Estimates for ideal, clean interfaces

1. I41/amd Sn(100) on P63/mcm Ti5Si3(0001): ML-r2SCAN+rVV10 work of interfacial separation 2.33 J m-2
2. orthorhombic SRO (010) on a cubic Ba₃SnO (100) substrate: ML-r2SCAN+rVV10 work of interfacial separation 3.37 J m-2
3. F-43m BeS(110) on C2/m ZnV2O6(001): ML-r2SCAN+rVV10 work of interfacial separation 0.73 J m-2
4. hexagonal holmium (0001) on an A15 Nb₃Te (111) substrate: ML-r2SCAN+rVV10 work of interfacial separation 3.15 J m-2
5. cubic aluminum phosphide (110) on a cubic barium oxide (100) substrate: ML-r2SCAN+rVV10 work of interfacial separation 0.55 J m-2
6. L12 NbIr₃ (110) on a tetragonal sodium octafluoroprotactinate(V) (110) substrate: ML-r2SCAN+rVV10 (remark: this method failed a lab check: work of separation) work of interfacial separation 0.86 J m-2
7. hexagonal dihafnium sulfide (101̄2) on a Td-WTe₂ (001) substrate: ML-r2SCAN+rVV10 work of interfacial separation 1.73 J m-2
8. ruthenium aluminide (110)–strontium molybdate (001) (scheelite structure) interface: ML-r2SCAN+rVV10 (remark: this method failed a lab check: a work of adhesion's change between two substrates) work of separation (WoS) 0.9 J m-2
9. P4/mmm NbIr(100) on P21/m TaS3(10-2): ML-r2SCAN+rVV10 work of interfacial separation 2.84 J m-2
10. cubic sodium chloride (110) on a cubic silicon (110) substrate: ML-r2SCAN+rVV10 work of interfacial separation 0.63 J m-2
11. P42/mnm TiO2(100) on P4/nmm AcOBr(001): ML-r2SCAN+rVV10 work of interfacial separation 0.35 J m-2
12. cubic silver oxide (100) on an A-type neodymium oxide (0001) substrate: ML-r2SCAN+rVV10 work of interfacial separation 1.32 J m-2
13. Fm-3m LaSe(100) on Pm-3m TaIr3(100): ML-r2SCAN+rVV10 work of interfacial separation 2.82 J m-2
14. cubic LaZn (111) on a D03 LaMg₃ (111) substrate: ML-r2SCAN+rVV10 work of interfacial separation 2.23 J m-2
15. δ-NbN (100) on a tetragonal CoPt (101) substrate: ML-r2SCAN+rVV10 work of interfacial separation 2.76 J m-2
16. B2 HoRh (110) on an orthorhombic barium metasilicate (001) substrate: ML-r2SCAN+rVV10 (remark: this method failed a lab check: work of separation) work of interfacial separation 1.26 J m-2
17. P4/mmm Ba2Nb5O9(001) on Pmmn Cu3Sn(001): ML-r2SCAN+rVV10 work of interfacial separation 1.26 J m-2
18. cubic cobalt aluminide (110) on a β-ZrMo₂O₈ (001) substrate: ML-r2SCAN+rVV10 (remark: this method failed a lab check: work of separation) work of interfacial separation 1.42 J m-2
19. perovskite gadolinium orthogallate (001) on a cubic strontium manganite (110) substrate: ML-r2SCAN+rVV10 work of interfacial separation 2.68 J m-2
20. rock-salt thorium monophosphide (100) on a L21 Co₂MnAl (100) substrate: ML-r2SCAN+rVV10 work of interfacial separation 3.05 J m-2
21. vanadium (110)–Zr-terminated calcium zirconate (010) (orthorhombic perovskite structure) interface: ML-r2SCAN+rVV10 (remark: this method failed a lab check: a work of adhesion's change between two substrates) work of separation (WoS) 2.24 J m-2
22. strontium (111)–N-terminated Ti₃AlN (001) (antiperovskite structure) interface: ML-r2SCAN+rVV10 (remark: this method has passed no lab check, and failed one on pairs that react) work of separation (WoS) 1.27 J m-2
23. C15 YNi₂ (111) on a cubic YZn (111) substrate: ML-r2SCAN+rVV10 work of interfacial separation 3.34 J m-2
24. Fm-3m Al(111) on P63/mmc Hf(10-11): ML-r2SCAN+rVV10 work of interfacial separation 3.14 J m-2